Estimated by a model fitted to DFT

| Crystal | Functional | Work of separation W_sep [J m⁻²] |
|---|---|---|
| LaGa2(10-11) [P6/mmm]/cobalt(111) [Fm-3m] interface | ML-predicted r²SCAN+rVV10 | 2.84 |